| Compound | Theory | Remark | Interface separation energy [J/m^2] |
|---|---|---|---|
| Cu3Au(111) on B-ended Mo2B(001) (CuAl2 structure) | ML-r2SCAN+rVV10 | this method failed a lab check | 3.25 |